Estimates, from a fitted model

Each compound, then its ML-estimated Debye θ [K]
Na3Fe4 260
PrMn2As2 270
Er0.24Mo0.76B2 730
Yb0.92Zr4Sb4.6Ge7.4 330
SrPd5As3 240
O4SiTi 730
Tb2PdS4 280
Nb0.95V0.05 [Im-3m] 270
MnSn 300
Pr2Hf3Mn2V6Si14 490
Ce2Ga5Sb3 220
La0.95Ba0.05Cu0.97Sb2 230
NiPdFeGe0.04Si0.96 320
PrPt4P2 230
La(GeW)2 270
CaPd2Sb2 200